Machine-learning estimates, not calculations

Q: What does estimated HSE06 give for a complex of magnesium replacing a silicon atom and a beryllium atom at an interstitial site in β-Si3N4?
A: The charge-conserving binding energy for Mg_Si(-2) + Be_i(+2) → Mg_Si–Be_i(0) is 3.4 eV.

Task: estimate the ML-predicted HSE06 result for the nearest-neighbour configuration of an interstitial Co atom and the Bi_Si substitutional defect in 4H-SiC.
Answer: defect-pair binding energy for Bi_Si(+1) + Co_i(+1) → Bi_Si–Co_i(+2) -0.42 eV

Q: What does ML-estimated HSE06 give for the F_i defect with the Sr_Ga substitutional defect as its nearest neighbour in crystalline InGaZnO4, with Ga and Zn ordered in rows?
A: The binding energy (positive if they attract) (Sr_Ga(0) + F_i(0) → Sr_Ga–F_i(0)) is 1.19 eV.

Q: What does surrogate HSE06 give for the B-on-Zr substitution and interstitial Na side by side in HfZrO4 (space group Pc) (an ordered alloy) (remark: shallow levels aren't counted)?
A: The position of the +2/+1 level above the VBM is 0.64 eV.

Q: What does ML-estimated HSE06 give for niobium replacing a silicon atom beside carbon replacing an oxygen atom in α-quartz SiO2?
A: The binding energy (positive if they attract) (between neutral defects) is 2.28 eV.

Q: What does estimated HSE06 give for Si on the Ga sublattice immediately neighbouring an extra O atom between lattice sites in wurtzite GaN?
A: The binding energy, neutral complex from neutral partners is 0.7 eV.

Q: What does estimated HSE06 give for the Ge_La-Cu_i pair in hexagonal La2O3 (space group P-3m1)?
A: The binding energy (positive if they attract) (Ge_La(+1) + Cu_i(+1) → Ge_La–Cu_i(+2)) is 0.59 eV.

Task: estimate the surrogate HSE06 result for the Mo_Cu-Y_Cu complex in Cu2O (space group Pn-3m).
Answer: Fermi-level-dependent binding energy at mid-gap -0.26 eV

Q: What does ML-predicted HSE06 give for a K_i interstitial beside a chromium interstitial in baddeleyite (ZrO2)?
A: The E_B (neutral) is 0.8 eV.

Task: estimate the ML-predicted HSE06 result for the Cu interstitial directly beside P substituting for Si in hafnon (HfSiO4).
Answer: binding energy associated with P_Si(-1) + Cu_i(+1) → P_Si–Cu_i(0) 1.86 eV

Task: estimate the ML-estimated HSE06 result for a Cr_i interstitial paired with an O_i interstitial in ZB GaAs.
Answer: binding energy (positive if they attract) (Fermi level at the valence band's top) 0.42 eV

Task: estimate the ML-estimated r2SCAN result for the 0 state of Si substituting Zn and migrating via a Zn vacancy in zinc-blende ZnSe.
Answer: migration enthalpy 1.94 eV

Q: What does ML-predicted r2SCAN give for Nb on Ga moving with a neighbouring V_Ga, q = -1 in Ga2O3 (space group C2/m) (β-phase)?
A: The long-range migration barrier is 2.62 eV.

Q: What does ML-estimated HSE06 give for a Ga_Zn substitution next to a beryllium interstitial in ZnTe (space group F-43m)?
A: The charge-conserving binding energy for Ga_Zn(+1) + Be_i(0) → Ga_Zn–Be_i(+1) is 0.39 eV.

Task: estimate the ML-estimated r2SCAN result for N substituting O and migrating via a O vacancy, q = +1 in HfO2 (monoclinic).
Answer: migration barrier 2.25 eV

Q: What does ML-HSE06 give for O at an interstitial site in the first coordination shell of Ag occupying one Al site in 2H-AlN?
A: The binding energy in the neutral charge state is 0.83 eV.

Q: What does ML-estimated HSE06 give for interstitially diffusing Nb in charge state +4 in rutile SnO2?
A: The activation energy for migration is 1.22 eV.

Task: estimate the estimated HSE06 result for the first-neighbour pair formed by one H atom in an interstitial position and an interstitial F atom in silicon.
Answer: binding energy for F_i(+1) + H_i(-1) → F_i–H_i(0) 1.57 eV

Q: What does ML-estimated HSE06 give for P on the Ga site paired with interstitial Na in CuAu-type InGaAs2 (an ordered alloy)?
A: The binding energy (positive if they attract) (Fermi level at mid-gap) is -0.12 eV.

Task: estimate the ML-estimated HSE06 result for N at a site normally held by O adjacent to Ga on the O sublattice in wurtzite ZnO (space group P63mc).
Answer: fixed-charge binding energy (q = +2) 2.46 eV

Task: estimate the ML-predicted HSE06 result for a Cr atom at an interstitial site beside a Co atom at an interstitial site in bixbyite Sc2O3.
Answer: association energy for Co_i(+1) + Cr_i(+1) → Co_i–Cr_i(+2) 0.09 eV

Q: What does ML-predicted HSE06 give for As on Al's site next to Se on O's site in theta-Al2O3 (remark: shallow levels aren't counted)?
A: The -1/-2 thermodynamic level below the CBM is 0.88 eV.

Q: What does ML-predicted HSE06 give for Pd migration by the interstitial mechanism in TiO2 (space group P42/mnm) (rutile, charge +3)?
A: The long-range migration barrier is 1.24 eV.

Task: estimate the ML-HSE result for a pair made of C replacing N and the vanadium interstitial in sinoite (Si₂N₂O).
Answer: binding energy of the complex (Fermi level at the valence band maximum, positive if bound) 0.98 eV